Estimated by a model fitted to DFT

monoclinic HfO2 in P21/c, O_Hf-Te_O complex by surrogate HSE06 => energy released by the reaction O_Hf(-4) + Te_O(0) → O_Hf–Te_O(-4) 2.74 eV